monoclinic Cu₂Zn₃Al₂ in C2/m, no. 12 by ML-r2SCAN meta-GGA -> estimated bandgap energy 0.00 eV
InC2 in Immm by ML-DFT (PBEsol) -> room-temperature resistivity 8.0 μΩ cm
tetragonal Ag₃Cl₂F in I4/mmm, no. 139 by ML-r2SCAN meta-GGA -> B_0 53 GPa
orthorhombic In₃Cu₂Br₅ in Pnma, no. 62 by ML-r2SCAN+rVV10 (remark: without LO-TO splitting) -> ω_max(Γ) 197 cm-1
ZnCoO2 in R3m by ML-r2SCAN+U -> m_h* 3.20 m_e
trigonal Mo₂WN₄ in P3₂21, no. 154, (0001) surface by ML-r2SCAN+rVV10 -> surface formation energy 2.47 J/m2
orthorhombic TcNb₂ in Cmcm, no. 63 by ML-r2SCAN meta-GGA -> B_0 228 GPa
bcc nickel, isolated Sc solute atom by ML-r2SCAN meta-GGA -> solution energy relative to the elemental solute -0.88 eV